## In2O2Te (space group I4/mmm), neutral O vacancy, O-rich
ML-r2SCAN results
E_form: 3.47 eV

## InAs1−xSbx (x = 0.0625)/In0.1875Al0.0625Ga0.75As0.125Sb0.875 interface, strained to InAs (001)
ML-HSE06 with spin–orbit coupling results
remark: this method failed a lab check
conduction-band offset (In0.1875Al0.0625Ga0.75As0.125Sb0.875 minus InAs0.9375Sb0.0625): 0.76 eV

## glassy As29Te38Se33 (at.%)
ML-r²SCAN+rVV10 results
remark: a learned potential made the glass
Young's modulus of elasticity: 16.9 GPa

## Hf (space group No. 194), Rh in dilute solid solution
ML-r2SCAN results
heat of solution ΔH_sol from the pure element: -0.20 eV

## glassy Sb58S42 (at.%)
ML-r²SCAN with HSE06's shift results
remark: a learned potential made the glass; this method failed a lab check
predicted Tauc optical gap: 0.70 eV

## LaAlO3/BaTixGe1−xO3 (x = 0.5) interface, strained to SrTiO3 (001)
an ML model of a dielectric-dependent hybrid with spin–orbit coupling results
remark: this method failed a lab check
valence-band offset (LaAlO3 minus BaTi0.5Ge0.5O3): -0.07 eV

## (001) Os3Ge surface (space group No. 59)
an ML model of the study of adsorption in HSE06+D4 (starting from r²SCAN's structures) results
HSE06+D4 adsorption energy of sulfur: -1.69 eV

## C24H20BrNO3 (space group No. 1)
ML-r2SCAN results
εs: 3.86

## NaLiB2C2 (space group P-6m2), (0001) surface
ML-r2SCAN results
IP: 2.17 eV

## glassy Hf11Co5Si78H6 (at.%, mass density 2.433 g cm⁻³)
ML-r²SCAN+rVV10 results
remark: a learned potential made the glass
E_form: 0.09 eV atom⁻¹

## ScTiN2 (space group No. 123), N vacancy hopping, path: the easiest
ML-r²SCAN on a learned potential's paths results
diffusion barrier: 3.38 eV

## R-3m RbErS2(0001) on Fm-3m GeTe(111)
ML-r²SCAN+rVV10 with HSE06 band edges results
remark: 4f levels left out
valence-band offset (RbErS2 minus GeTe): -0.13 eV